crystal; method; remark; result
SiO₂/HfO₂ (amorphous, oxide dipole layer with Nb/Bi = 75/25); ML-DFT (r2SCAN); "a learned potential made the glass; this method failed a lab check; the HfO2 is largely crystalline"; Vt shift -0.34 V
SrZrO3/BiAl0.5Y0.5O3 on SrTiO3(001); an ML model of a dielectric-dependent hybrid + spin-orbit coupling; this method failed a lab check; VBM of SrZrO₃ relative to BiAl₀.₅Y₀.₅O₃ -1.0 eV
GaAs0.375Sb0.625/Zn0.375Cd0.625S on InP(001); ML-HSE06 + spin-orbit coupling; this method failed a lab check; CBM of Zn₀.₃₇₅Cd₀.₆₂₅S relative to GaAs₀.₃₇₅Sb₀.₆₂₅ -0.3 eV
Pt(001) on MgO(110) (rock salt structure); ML-r2SCAN+rVV10 with HSE06 band edges; -; Schottky barrier Φn 3.6 eV